# Values estimated by a neural network for real and hypothetical materials (not simulated directly)

| Crystal | Space group | System | Theory | Remark | Result |
|---|---|---|---|---|---|
| P-6m2 MoP(0001) on I-4 BAsO4(100) | - | - | ML-r2SCAN+rVV10 with HSE06 band edges | this method failed a lab check | φ_Bn 2.29 eV |
| amorphous aluminum-tellurium (11 at.% Al and 89 at.% Te) | - | - | ML-r2SCAN+D3 | a learned potential made the glass | formation energy E_f 0.00 eV atom⁻¹ |
| orthorhombic CrNbO4 | Cmmm | (010) surface | ML-RPBE | - | RPBE adsorption energy of OOH 3.59 eV |
| orthorhombic (O2)NbF6 | Immm | - | ML-r2SCAN+rVV10 | - | m_e* 9.9 mₑ |